Approximate values from a learned model for known or invented materials

| Crystal | Space group | Method | Integrated molar absorption coefficient of the strongest IR band [km/mol] |
|---|---|---|---|
| PTe | Cm | ML-r2SCAN+rVV10 and r2SCAN | 66 |
| ZrN(AsO4)3 | R3c | ML-DFT (r2SCAN) | 4226 |